Surrogate-model predictions

crystal & space group & case & functional & result \\
\hline
wurtzite GaN & P63mc & Cu atom at an interstitial site beside O substituting for N & ML-estimated HSE06 & binding energy in the neutral charge state 1.18 eV \\
β-Si3N4 & - & one O atom in an interstitial position with the Fe interstitial as its nearest neighbour & surrogate HSE06 & binding energy (positive if they attract) (Fe_i(+1) + O_i(-1) → Fe_i–O_i(0)) 2.14 eV \\